{"compound": "LiZrRhGe", "space_group": "F-43m", "system": "(110) slab", "method": "ML-r²SCAN", "ionization potential [eV]": 3.32}
{"compound": "BeO(10-10) on top of LaFeO3(001), lattice match 2", "method": "ML-r2SCAN+rVV10 with HSE06 band edges", "valence offset (film less substrate) [eV]": -0.79}
{"compound": "GeSiSeS glass (atomic ratio Ge:Si:Se:S = 56:13:3:28)", "method": "an ML model of a learned potential", "density [g/cm³]": 3.75}
{"compound": "amorphous SiO2/HfO2 with an oxide layer of 50% Be and 50% W", "method": "ML-r²SCAN", "remark": "a learned potential made the glass; this method failed a lab check; the HfO2 is largely crystalline", "threshold shift [V]": 0.010}
{"compound": "RbNa2Al3Ti6N12", "space_group": "P-3m1", "system": "temperature: 300", "method": "ML-r²SCAN", "mean lattice thermal conductivity with one isotope of each element at 300 K by the Boltzmann equation in r2SCAN [W/(m K)]": 10.6}
{"compound": "AuSc2GaO5", "space_group": "P-6m2", "method": "ML-r²SCAN", "formation energy [eV/atom]": -2.69}
{"compound": "LaOs2 on AlSb(001)", "method": "ML-r²SCAN", "interface energy [J/m²]": -0.58}
{"compound": "Ba2(NbO3)(OH)3", "space_group": "P-62m", "system": "O_i center", "method": "ML-DD-RSH-CAM", "remark": "further charges may be stable", "transition level above valence band (+1/0) [eV]": 2.28}